Machine-learning estimates, not calculations

According to surrogate HSE06, the Li_Ga-O_i pair in β-Ga2O3 (remark: shallow levels aren't counted) has a position of the +1/0 level above the VBM of 1.24 eV. According to ML-predicted HSE06, a Be interstitial beside N in place of one O atom in hexagonal La2O3 (P-3m1) (remark: shallow levels aren't counted) has an energy of the +7/+6 transition above the valence band top of 0.9 eV. According to estimated HSE06, the Be_Zn-Se_i complex in zinc-blende ZnSe (remark: shallow levels aren't counted) has a ε(+2/+1) above the valence band maximum of 0.21 eV. At the ML-HSE06 level, the Cd_Ti-Na_Sr pair in tetragonal SrTiO3 (remark: shallow levels aren't counted) shows a 0/-1 charge-state transition energy above the VBM of 0.48 eV. According to surrogate HSE06, the nearest-neighbour configuration of the Nb_Si substitutional defect and one Fe atom in an interstitial position in zircon-type HfSiO4 (remark: shallow levels aren't counted) has a ε(0/-1) − E_V of 5.46 eV. At the surrogate HSE06 level, the W-on-Hf substitution as a nearest neighbour of a single P atom replacing Zr in HfZrO4 (Pc) (an ordered alloy) (remark: shallow levels aren't counted) shows a transition level above valence band (-5/-6) of 5.41 eV. According to ML-predicted HSE06, F on the O sublattice and an interstitial Fe atom on neighbouring sites in monoclinic HfO2 (remark: shallow levels aren't counted) has a transition level above valence band (-1/-3) of 5.69 eV. According to estimated HSE06, the S_O substitutional defect immediately neighbouring the Mg-on-Sn substitution in rutile SnO2 (P42/mnm) (remark: shallow levels aren't counted) has a transition level above valence band (+2/0) of 1.79 eV. At the estimated HSE06 level, W at a site normally held by In and Si at a site normally held by In side by side in zinc-blende InP (F-43m) (remark: shallow levels aren't counted) shows a transition level above valence band (+4/+3) of 0.04 eV. According to estimated HSE06, Se at a site normally held by Ge in the first coordination shell of the V_Si defect in SiGe, ordered as zinc blende (the real alloy is random) (remark: shallow levels aren't counted) has a thermodynamic 0/-1 level above the valence band of 0.62 eV. According to ML-predicted HSE06, a nearest-neighbor pair of a W atom occupying a Ca site and a Mg atom occupying a Ca site in α-CaF2 (remark: shallow levels aren't counted) has a location of ε(+1/0) above the valence band edge of 6.69 eV. According to ML-predicted HSE06, Cu on Mo's site next to Ge on Mo's site in molybdenite (MoS2) (P63/mmc) (remark: shallow levels aren't counted) has a -2/-3 thermodynamic level (from VBM) of 1.13 eV.